Throughout this document, values are a machine-learned model's estimates of what the named functional would produce, not calculations or measurements. Some random noise has been added.

Going by estimated r2SCAN, the best-site segregation energy for PtZn on SiGe(110) with C on the Si sublattice at the interface (remark: an idealized interface) should be about -0.9 eV.
Turning to interstitial N sitting between the Pd2Ge film and the Ge(111) surface (remark: an idealized interface), the estimated r2SCAN interfacial dopant segregation energy amounts to about -1.2 eV.
Within estimated r2SCAN, the interface segregation energy (lowest-energy interface site minus semiconductor bulk site) for one Au atom in an interstitial position at the interface of Ge(110) with an overlayer of CaGe (remark: an idealized interface) comes to -1.90 eV.
Entry for the Au interstitial in the interfacial region of LaGe (relaxed from COD 7222537)/Si(001) (remark: an idealized interface): estimated r2SCAN segregation energy = about -2.97 eV.
